Predictions of a model fitted to DFT.

We ran ML-r2SCAN meta-GGA on Sc3InAg8Rh4 (I4/mmm) and found that its unscreened plasma energy of free electrons is 3.84 eV.